Ca2(NH2)F3 (100) surface (Pmn2_1) by ML-r2SCAN meta-GGA => ionization potential 5.11 eV
BaLa2Cu4SnRh (010) surface (Pnma) by ML-r2SCAN meta-GGA => surface energy 0.85 J/m²
ErWSi4 (121) surface (Pbam) by ML-r2SCAN meta-GGA => surface energy 1.64 J/m²
TbPt4Ba (F-43m) by ML-r2SCAN meta-GGA => bulk modulus 145 GPa
amorphous Ge37Ga21P9Te33 by ML-r²SCAN+rVV10 (remark: a learned potential made the glass) => Young's modulus 46.7 GPa
K3Na6LiIn8I18 (P-1) by ML-HSE06 hybrid DFT => estimated band gap 2.70 eV
ZrS2 monolayer/HfN(100) interface by ML-r²SCAN+rVV10 => unrelaxed work of separation 2.18 J/m²
silver (P6_3/mmc), scandium dissolved at low concentration by ML-r2SCAN meta-GGA => heat of solution from its element -0.44 eV
Al3TlIn2S9 (Cmc2_1) by ML-r²SCAN and r²SCAN+rVV10 => static dielectric constant 12.0
melt-quenched amorphous Sc0.53Si0.47O1.73 by ML-r2SCAN meta-GGA (remark: a learned potential made the glass) => formation energy -3.29 eV/atom
Fe4V2F9 (P-1) by ML-HSE06 hybrid DFT => estimated band gap 2.05 eV
molybdenum disilicide (P6_222), N incorporated on the Si sublattice (NSi) by ML-HSE06 hybrid DFT (remark: further charges may be stable) => transition level above valence band (+1/0) 0.05 eV
KRbRe2S2O6 (R-3) by ML-r²SCAN+rVV10 => mean lattice thermal conductivity with one isotope of each element at 300 K by the Boltzmann equation in r2SCAN 0.66 W/(m K)
Y in Ni at 450 K by ML-r2SCAN meta-GGA => free energy of segregation to grain boundaries -1.70 eV
Ba2GeAs2 (P21/c), O on As's site, in the growth that favours it most by ML-r²SCAN+rVV10 with HSE06 band edges (remark: further charges may be stable) => formation energy with Fermi level in mid gap 1.61 eV
HoMoO4Br (P1) by ML-r2SCAN meta-GGA => shear modulus 25.9 GPa
WSSe monolayer (S side down)/TaC(100) interface by ML-r²SCAN+rVV10 with HSE06 band edges (remark: this method failed a lab check) => electron barrier 0.19 eV
ScZn on Si(110) by ML-r2SCAN meta-GGA => interface energy -0.13 J/m²
Ba2MnTe3 (Cmcm), native Te interstitial (Te_i) by ML-r²SCAN+rVV10 with HSE06 band edges (remark: further charges may be stable) => transition level above valence band (+1/0) 0.39 eV
Ta3Si2 (P4/mbm), Ta vacancy migration, path: the easiest by ML-r²SCAN on a learned potential's paths => migration barrier 2.89 eV
Ca2RhPt2 (Immm) by ML-r2SCAN meta-GGA => bulk modulus 106 GPa
C18H10N4O4Mg (P-1) by ML-r²SCAN+rVV10 => shear modulus 9.0 GPa
Y2Mn3W2O11 (P-62m) by ML-r²SCAN+U => shear modulus 62 GPa
CaGe2P2 (P42mc), Ca and Ge on each other's sites, charge: 0 by ML-r2SCAN meta-GGA => energy to exchange two nearby atoms 2.60 eV
Cd8ZnBe7O16 (110) surface (I-4), from the bulk band edges by ML-r2SCAN meta-GGA => ionization potential 5.96 eV
amorphous SiO2/HfO2 with an oxide layer of 75% Th and 25% Be by ML-r2SCAN meta-GGA (remark: a learned potential made the glass; this method failed a lab check; the HfO2 is largely crystalline) => threshold shift -0.318 V
Fm-3m SrF2(110)/P6_3mc InN(10-10) by ML-r²SCAN+rVV10 with HSE06 band edges => valence offset (film less substrate) -4.31 eV
Cu2HfI6 (P-1) by ML-r2SCAN meta-GGA => electronic permittivity by r2SCAN 5.22
Sr16RuSi7O32 (P1) by ML-HSE06 hybrid DFT => estimated band gap 2.64 eV
MgHg3S4 (P-43m), S on Hg's site by ML-r²SCAN with HSE06 band edges (remark: further charges may be stable) => transition level above valence band (0/-1) 1.29 eV
La3Y9Al4Ge2S28 (P3) by ML-r2SCAN meta-GGA => formation energy -1.93 eV per atom
Al0.3125Ga0.6875As0.9375P0.0625/Hg0.0625Zn0.5Cd0.4375S on Si0.875Sn0.125(001) by ML-HSE06 with spin–orbit coupling (remark: this method failed a lab check) => hole barrier from the first layer into the second 1.23 eV